| Formula | Symmetry | Functional | Electron effective mass [m₀] |
|---|---|---|---|
| monoclinic Sr2VO4F | C2/c | ML-r2SCAN meta-GGA | 7.0 |
| monoclinic Y2Sc4Si6O21 | C2/m | ML-HSE06 with spin-orbit coupling where it matters, over all directions | 3.5 |
| InRhS3 | R3m | ML-r2SCAN meta-GGA | 0.82 |
| K2CuHgCl6 | I4/mmm | ML-r2SCAN+rVV10 | 3.3 |
| tetragonal YPaN2Te | I4mm | ML-r2SCAN meta-GGA | 2.60 |
| monoclinic ordered Ba0.75Sr0.25F2 | Cm | ML-r2SCAN+U | 0.57 |
| rhombohedral YInS2 | R3m | ML-r2SCAN meta-GGA | 0.64 |
| orthorhombic NaHfAg2C3O6 | P2_12_12_1 | ML-r2SCAN meta-GGA | 3.8 |
| GdCo3V4O12 | R-3 | ML-r2SCAN+U | 4.9 |
| orthorhombic TlSr2RhO5 | Cmc2_1 | ML-r2SCAN+U | 0.51 |
| trigonal Tm2O2Te | P-3m1 | ML-r2SCAN meta-GGA | 0.64 |
| Ba4CaNb4Bi2O18 | P-1 | ML-r2SCAN meta-GGA | 1.28 |
| triclinic SrCuZn(VO4)2 | P-1 | ML-r2SCAN meta-GGA | 18.7 |
| tetragonal NaCd2GaS4 | I-42m | ML-r2SCAN+rVV10 | 0.224 |
| monoclinic CeHo3S6 | P2_1/m | ML-r2SCAN meta-GGA | 0.79 |
| YCrF6 | C2/m | ML-r2SCAN+U | 2.63 |
| CuFe2GeSe4 | I-42m | ML-r2SCAN meta-GGA | 1.53 |
| triclinic YHoBr6O18 | P1 | ML-r2SCAN meta-GGA | 4.5 |
| H2MnSnSe2S2 | C2 | ML-r2SCAN meta-GGA | 0.58 |
| monoclinic KSbCl6 | C2/c | ML-r2SCAN+rVV10 | 1.77 |
| monoclinic HoBS3 | P2_1/c | ML-r2SCAN meta-GGA | 1.36 |
| triclinic C10H10ClTaNO3 | P-1 | ML-r2SCAN+rVV10 | 8.6 |
| monoclinic PbVF7 | P2_1/m | ML-r2SCAN meta-GGA | 13.4 |
| W2MoS6 | P-6m2 | ML-r2SCAN+rVV10 | 0.69 |
| triclinic K5RbBeAs5 | P-1 | ML-r2SCAN+rVV10 | 1.12 |
| trigonal Rb2Cd2Ge2O7 | P-31m | ML-r2SCAN meta-GGA | 0.31 |
| Mg4ON2 | P1 | ML-r2SCAN+rVV10 | 0.273 |
| orthorhombic NH4MgAsO4·6H2O | Pmn2_1 | ML-r2SCAN+rVV10 | 0.55 |
| CsNdHgSe3 | Cmcm | ML-r2SCAN+rVV10 | 0.277 |
| monoclinic Bi(BrO3)3 | P2_1/c | ML-r2SCAN meta-GGA | 1.88 |
| orthorhombic AsTeO4Br | Pnma | ML-r2SCAN+rVV10 | 1.02 |
| Mg7PtV16O48 | P-1 | ML-r2SCAN meta-GGA | 10.8 |